Machine-learning estimates, not calculations

cubic Cu$_{3}$Au(110)/cubic ZnTe(110) interface; estimated r2SCAN+rVV10 (remark: this method failed a lab check: work of separation); work of separation: 1.17 J m-2
cubic BN(100)/cubic SrCl$_{2}$(111) interface; estimated r2SCAN+rVV10; work of separation: 0.27 J m-2
Al(001) on ZnTiO3(10−14) (ilmenite structure); estimated r2SCAN+rVV10 (remark: this method failed a lab check: a work of adhesion's change between two substrates); work of separation: 1.42 J m-2
Im-3m Li(110) on R32 Ni3S2(01-12); estimated r2SCAN+rVV10; work of separation: 2.09 J m-2